# Estimates from a network trained on simulations for possibly hypothetical materials (not simulated directly)

## CsScP2Se6 (space group Cm, no. 8)
ML-r2SCAN+rVV10 results
hole eff. mass: 1.77 m_0

## Ba3AlN3 (space group P63/m, no. 176), (0001) facet
ML-r2SCAN+rVV10 results
E_vac − E_VBM: 2.67 eV

## C15H17N3O2 (space group P-1, no. 2), (H_C + C_H) defect complex, charge: 0
ML-DFT (r2SCAN) results
formation energy of a pair of neighbouring anti-site defects: 0.70 eV

## C8H20NiO8 (space group P-1, no. 2), (011) facet, from the bulk band edges
ML-hybrid DFT (HSE06) results
E_vac − E_VBM: 6.19 eV

## Ti6Ru5Al (space group P-1, no. 2)
ML-DFT (r2SCAN) results
plasma frequency: 2.48 eV

## Y4C3 (space group I-43d, no. 220), (110) facet
ML-DFT (r2SCAN) results
surface energy σ: 1.59 J m-2

## Ta3WS8 (space group Ama2), (110) surface
ML-DFT (r2SCAN) results
surface energy σ: 0.58 J m-2

## TaS2/GaAs (001) contact
ML-r2SCAN with HSE06 band edges results
remark: this method failed a lab check
n-type Schottky barrier height: 0.77 eV

## amorphous B15N26H25Si34 at 2.616 g/cm³
ML-r2SCAN+rVV10 results
remark: a learned potential made the glass
Young's modulus of elasticity: 180 GPa

## In0.1875Al0.75Ga0.0625N/Al0.875Ga0.125N on GaN(10−10)
ML-HSE06 with spin–orbit coupling results
remark: this method failed a lab check
valence band step from Al0.875Ga0.125N to In0.1875Al0.75Ga0.0625N: 0.18 eV

## P6/mmm YSi2(11-20) on Fm-3m BaSe(100)
ML-r2SCAN+rVV10 with HSE06 band edges results
remark: this method failed a lab check
n-type Schottky barrier height: 0.71 eV

## a-Y–Te–Se (43 at.% Y, 20 at.% Te and 37 at.% Se)
ML-r2SCAN+rVV10 results
remark: a learned potential made the glass
mass per unit volume: 5.28 g/cm3

## 1L GeS/VN (100) interface
ML-r2SCAN+rVV10 with HSE06 band edges results
remark: this method failed a lab check
n-type Schottky barrier height: 0.52 eV

## rubidium perchlorate (space group P21/m, no. 11)
ML-r2SCAN+rVV10 results
remark: without LO-TO splitting
highest Γ-point phonon frequency: 1171 1/cm

## Ba(110) on MgCO3(10−14) (calcite structure)
ML-r2SCAN+rVV10 with HSE06 band edges results
n-type Schottky barrier height: 1.18 eV

## selenium (space group Fm-3m, no. 225), single platinum impurity atom
ML-DFT (r2SCAN) results
solution energy referenced to the solute's elemental chemical potential: -1.00 eV

## monolayer PtTe2 on Au(100)
ML-r2SCAN+rVV10 results
unrelaxed separation energy per unit area: 1.06 J m-2

## a-Hf0.55Al0.31La0.14Ox
ML-r2SCAN+rVV10 results
remark: a learned potential made the glass
Young's modulus of elasticity: 135 GPa

## indium tellurate (space group P321, no. 150)
ML-DFT (r2SCAN) results
remark: without LO-TO splitting
highest Γ-point phonon frequency: 759 1/cm

## Mn7BCl12 (space group R3, no. 146), neutral V_Cl, Cl-rich
ML-DFT (r2SCAN) results
formation enthalpy: 3.72 eV

## amorphous Hf88Sr12 oxide
ML-r2SCAN with HSE06's shift results
remark: a learned potential made the glass; this method failed a lab check
predicted Tauc bandgap E_g: 5.52 eV

## film of crystalline Mn on amorphous HfO2
ML-DFT (r2SCAN) results
remark: a learned potential made the glass; this method failed a lab check
effective work function: 4.15 eV

## a-HfAlSiNbOx (Hf:Al:Si:Nb = 81:13:3:3)
ML-DFT (r2SCAN) results
remark: a learned potential made the glass
static relative permittivity: 17.7

## NdPd3P4 (space group Pm-3n, no. 223), (211) facet
ML-DFT (r2SCAN) results
work function φ: 4.44 eV

## Ni5W3O20 (space group P1, no. 1)
ML-r2SCAN+U results
CBM effective mass: 17.9 m_0

## KPtAs (space group P213, no. 198)
ML-DFT (r2SCAN) results
G: 19.2 GPa

## rhombohedral KHoS2 (0001) on top of tetragonal SnO2 (100), coincidence cell 2
ML-r2SCAN+rVV10 results
remark: this method failed a lab check
interfacial work of separation: 0.45 J m-2

## a-Sc0.67Y0.29Ti0.04Ox
ML-DFT (r2SCAN) results
remark: a learned potential made the glass
predicted energy gap including band tails: 3.72 eV

## EuGaO3 (space group P63cm)
ML-hybrid DFT (HSE06) results
formation energy: -2.54 eV atom⁻¹

## Mn5Ca6 (space group Cmmm, no. 65), (041) facet
ML-DFT (r2SCAN) results
surface energy σ: 0.62 J m-2

## BaSrGeSe3 (space group R3m)
ML-hybrid DFT (HSE06) results
ion-clamped dielectric constant: 6.47

## AlTl4In3Te8 (space group I-43d, no. 220), Ru_Te
an ML model of the study of a defect (r2SCAN, against HSE06's band edges) results
remark: further charges may be stable
defect formation energy at mid-gap under the most favorable growth conditions: 3.35 eV